Machine-learning estimates, not calculations

Cu_int in the +2 charge state in YF3 (orthorhombic) was studied in ML-HSE06, where its hopping barrier for long-range diffusion equals 1.64 eV.

Cr_i(+2) in Si (diamond-cubic) was studied in estimated r2SCAN, where its migration barrier equals 0.85 eV.

The interstitial Ti atom [0] in Y2O3 (bixbyite) was studied in ML-estimated r2SCAN, where its rate-limiting migration barrier equals 1.56 eV.

Within surrogate r2SCAN, Ta_Cd–V_Cd pair with charge 0 in zinc-blende CdTe is found to have a hopping barrier for long-range diffusion of 1.66 eV.

Within surrogate r2SCAN, vanadium migration by the interstitial mechanism in SnO2 in P42/mnm (rutile, charge +5) is found to have a migration barrier of 0.74 eV.

Within surrogate r2SCAN, interstitial Mo atoms [0] in WS2 (bulk 2H) is found to have a migration energy of 1.26 eV.

Ni migration by the interstitial mechanism in WSe2 in P63/mmc (bulk 2H, charge +1) was studied in surrogate r2SCAN, where its long-range migration barrier equals 0.78 eV.

Within ML-HSE06, Br_int(+3) in zinc-blende GaAs is found to have a long-range migration barrier of 1.82 eV.

Cl on the F site paired with a F vacancy in the +1 charge state in CaF2 in Fm-3m (fluorite-type) was studied in ML-r2SCAN, where its migration energy equals 1.78 eV.

Niobium migration by the vacancy mechanism in ZnO in P63mc (wurtzite, on Zn's site, paired with a vacancy of Zn, charge -2) was studied in ML-predicted r2SCAN, where its rate-limiting migration barrier equals 1.35 eV.

The Fe interstitial with charge +3 in BeO in P63mc (wurtzite) was studied in surrogate r2SCAN, where its migration enthalpy equals 1.89 eV.

Interstitial vanadium diffusion in bixbyite scandia (doubly positive) was studied in ML-estimated DFT (r2SCAN), where its migration barrier equals 2.26 eV.

Be migration by the interstitial mechanism in InP in F-43m (zinc-blende, charge 0) was studied in surrogate r2SCAN, where its energy barrier for diffusion (excluding formation) equals 0.96 eV.

Within ML-estimated r2SCAN, interstitial Co diffusion in ZnS in F-43m (zinc-blende, charge 0) is found to have a migration energy of 0.45 eV.

Interstitial P in the +3 charge state in hafnon, HfSiO4 was studied in estimated HSE06, where its energy barrier for diffusion (excluding formation) equals 1.89 eV.

Sn on interstitial sites with charge +4 in Si3N4 (β-phase) was studied in estimated r2SCAN, where its activation energy for migration equals 0.58 eV.

Within ML-r2SCAN, nitrogen migration by the vacancy mechanism in HfO2 in Pca21 (polar orthorhombic, on O's site, paired with a vacancy of O, charge 0) is found to have a kinetic barrier to long-range diffusion of 1.86 eV.

Within surrogate HSE06, the interstitial Ni atom with charge 0 in ZrO2 in P42/nmc (tetragonal) is found to have a hopping barrier for long-range diffusion of 1.31 eV.

The Al_Nb–V_Nb complex in bcc Nb was studied in ML-estimated r2SCAN, where its migration barrier equals 1 eV.

Ni on interstitial sites, q = +2 in C (diamond-cubic) was studied in ML-r2SCAN, where its migration barrier equals 1.05 eV.

Interstitial Pd diffusion in MgO in Fm-3m (rock-salt, charge +1) was studied in ML-r2SCAN, where its migration barrier equals 0.51 eV.

The interstitial Pt atom in the +2 charge state in rhombohedral LaAlO3 was studied in ML-estimated r2SCAN, where its hopping barrier for long-range diffusion equals 2.51 eV.

Within ML-predicted r2SCAN, F in interstitial configuration [+1] in SiO2 in P3221 (α-quartz) is found to have a rate-limiting migration barrier of 1.13 eV.

As on interstitial sites carrying total charge +1 in Hf0.5Zr0.5O2 in hafnia's polar orthorhombic form, with Hf and Zr in alternate (001) planes was studied in ML-predicted HSE06, where its kinetic barrier to long-range diffusion equals 1.19 eV.

Br migration by the interstitial mechanism in ZnTe in F-43m (zinc-blende, charge -1) was studied in surrogate r2SCAN, where its migration barrier equals 0.83 eV.

Mg migration by the interstitial mechanism in AlN in P63mc (wurtzite, charge 0) was studied in estimated HSE06, where its energy barrier for diffusion (excluding formation) equals 1.09 eV.

Within ML-estimated r2SCAN, Hf_W–V_W pair in bcc W is found to have a migration energy of 1.99 eV.

The +1 state of Mo on interstitial sites in zinc-blende BAs was studied in surrogate r2SCAN, where its rate-limiting migration barrier equals 2.56 eV.

Interstitial Al, q = +1 in zircon, ZrSiO4 was studied in estimated r2SCAN, where its migration barrier equals 1.21 eV.

The -1 state of diffusing B interstitials in Cu2O in Pn-3m (cuprite) was studied in ML-r2SCAN, where its migration energy equals 1.21 eV.

The Si_N–V_N complex in WC-type TaN was studied in surrogate r2SCAN, where its rate-limiting migration barrier equals 5.35 eV.

Mobile interstitial Ru carrying total charge 0 in α-Al2O3 was studied in estimated r2SCAN, where its migration barrier equals 2.14 eV.